# ML estimates for real and hypothetical materials (not first-principles results)

According to ML-r2SCAN+rVV10 with HSE06 band edges, the RuO<sub>2</sub>(110)–1L InSe interface (remark: this method failed a lab check) has a barrier height Φ<sub>Bn</sub> of 1.15 eV. At the ML-r2SCAN+rVV10 with HSE06 band edges level, the Td-WTe<sub>2</sub>–1L α-In<sub>2</sub>Se<sub>3</sub> (octahedral In down) interface (remark: this method failed a lab check) shows a barrier height Φ<sub>Bn</sub> of -0.20 eV. At the ML-r2SCAN+rVV10 with HSE06 band edges level, monolayer h-BN on ZrSiSe (remark: this method failed a lab check) shows a barrier height Φ<sub>Bn</sub> of 3.78 eV. At the ML-r2SCAN+rVV10 with HSE06 band edges level, the Ru(10-11)–1L MoSi<sub>2</sub>N<sub>4</sub> interface (remark: this method failed a lab check) shows a barrier height Φ<sub>Bn</sub> of 0.09 eV.